Formula; Symmetry; System; Method; Remark; Result
hexagonal Ru(0001) on rhombohedral RbTbSe2(0001); -; -; ML-r2SCAN+rVV10; this method failed a lab check; work of separation 0.4 J/m²
Al8NiBi4Sb28Pt7; P4mm; -; ML-r2SCAN meta-GGA; -; plasma frequency 2.3 eV
AlB2-type terbium diboride; -; -; ML-r2SCAN meta-GGA; -; plasma frequency 5.4 eV
barium stannate; Pnma; migration of the barium vacancy, ion charge: 2, path: the easiest; ML-r2SCAN on a learned potential's paths; -; migration barrier 3.8 eV
Ba6ZnGa3; P21/m; -; ML-r2SCAN meta-GGA; -; plasma frequency 1.4 eV
ScAl3/In2AsP(001) stack; -; -; ML-r2SCAN with HSE06 band edges; this method failed a lab check; electron barrier -0.2 eV
interface of GaP with InGaP (56.25% In), strained to In0.125Ga0.875P (001); -; -; ML-HSE06 + spin-orbit coupling; this method failed a lab check; electron barrier from the first layer into the second -0.1 eV
Sc2GeO5; I41/amd; at 300 K; ML-r2SCAN meta-GGA; -; isotopically pure lattice thermal conductivity 9 W/(m K)
Ta2Se/Si(110) stack, with Hf segregated at the interface; -; -; ML-r2SCAN meta-GGA; -; interface energy 0.2 J/m²
Al3Si5As3(210) surface; P-43m; -; ML-RPBE; -; adsorption energy of H by RPBE -0.4 eV
single-layer MoSe2–a-Hf0.9B0.1O1.95 interface; -; -; ML-r2SCAN with hybrid band edges; "a learned potential made the glass; this method failed a lab check"; electron barrier 1.9 eV
ZnSiTe3; I-42d; -; ML-G0W0 with spin-orbit coupling; -; predicted band gap 1.8 eV
CaTh9ZnAs14; Amm2; -; ML-r2SCAN+rVV10; -; formation energy -1.4 eV per atom
Al0.4375Ga0.5625As0.5Sb0.5/AlSb on In0.125Al0.875Sb(001); -; -; ML-HSE06 + spin-orbit coupling; this method failed a lab check; electron barrier from the first layer into the second 0.7 eV
Cu2NiMnO4; P2/m; (11-1) surface; ML-r2SCAN+U; -; ionization potential 5.0 eV
Mg8ZrGa7As8; P-3m1; -; ML-PBEsol + spin-orbit coupling; -; resistivity at 300 K 61 μΩ cm